Approximate values from a learned model for materials that may not exist:

Bi(0001) on YTaO4(−111) (M′-fergusonite structure) | ML-r2SCAN+rVV10 with HSE06 band edges | Φ_Bn 1.8 eV
valentinite-type Sb2O3(100)/Pd(001) interface | ML-r2SCAN+rVV10 with HSE06 band edges | Φ_Bn 1.6 eV
Sn(100) on Sr-ended SrSnO3(010) (orthorhombic perovskite structure) | ML-r2SCAN+rVV10 with HSE06 band edges | Φ_Bn 0.2 eV
C(110) (diamond type)/Zn(0001) interface | ML-r2SCAN+rVV10 with HSE06 band edges | Φ_Bn 4.0 eV
rutile-type SnO2(110)/RuAl(110) interface | ML-r2SCAN+rVV10 with HSE06 band edges | Φ_Bn -0.2 eV
Hf-ended orthorhombic perovskite-type SrHfO3(101)/CuAu(101) interface | ML-r2SCAN+rVV10 with HSE06 band edges | Φ_Bn 2.9 eV
ilmenite-type MgTiO3(0001)/Pt(001) interface | ML-r2SCAN+rVV10 with HSE06 band edges | Φ_Bn 2.8 eV
orthorhombic perovskite-type CaZrO3(001)/Pb(111) interface | ML-r2SCAN+rVV10 with HSE06 band edges | Φ_Bn 1.9 eV
W(110) on NaF(110) (rock salt structure) | ML-r2SCAN+rVV10 with HSE06 band edges | Φ_Bn 2.5 eV
Cd(0001) on Al2O3(100) (β-gallia structure) | ML-r2SCAN+rVV10 with HSE06 band edges | Φ_Bn 2.4 eV
BaO-ended cubic perovskite-type BaZrO3(001)/Cd(0001) interface | ML-r2SCAN+rVV10 with HSE06 band edges | Φ_Bn 1.8 eV
olivine-type BeAl2O4(100)/Bi(0001) interface | ML-r2SCAN+rVV10 with HSE06 band edges | Φ_Bn 5.3 eV
molybdite-type MoO3(100)/Al3Sc(111) interface | ML-r2SCAN+rVV10 with HSE06 band edges | Φ_Bn 0.3 eV
monoclinic tungsten trioxide-type WO3(−101)/Re(0001) interface | ML-r2SCAN+rVV10 with HSE06 band edges | Φ_Bn 0.0 eV
wurtzite-type AlN(11−20)/Cr(110) interface | ML-r2SCAN+rVV10 with HSE06 band edges | Φ_Bn 2.6 eV
β-NaFeO2-type LiGaO2(100)/Co(0001) interface | ML-r2SCAN+rVV10 with HSE06 band edges | Φ_Bn 1.7 eV
TiO2(110) (rutile type)/Ti(0001) interface | ML-r2SCAN+rVV10 with HSE06 band edges | Φ_Bn 0.3 eV
In2O3(01−12) (corundum type)/Al(001) interface | ML-r2SCAN+rVV10 with HSE06 band edges | Φ_Bn -0.6 eV
zabuyelite-type Li2CO3(001)/Pd(001) interface | ML-r2SCAN+rVV10 with HSE06 band edges | Φ_Bn 4.3 eV
fluorite-type BaF2(110)/Ga(010) interface | ML-r2SCAN+rVV10 with HSE06 band edges | Φ_Bn 3.6 eV
lithium niobate-type LiTaO3(11−20)/Na(110) interface | ML-r2SCAN+rVV10 with HSE06 band edges | Φ_Bn 0.4 eV
spinel-type ZnAl2O4(001)/Sb(0001) interface | ML-r2SCAN+rVV10 with HSE06 band edges | Φ_Bn 3.0 eV
Os(0001) on LaGaO3(120) (orthorhombic perovskite structure) | ML-r2SCAN+rVV10 with HSE06 band edges | Φ_Bn 2.6 eV
Ti-ended orthorhombic perovskite-type CaTiO3(010)/Ta(110) interface | ML-r2SCAN+rVV10 with HSE06 band edges | Φ_Bn 0.3 eV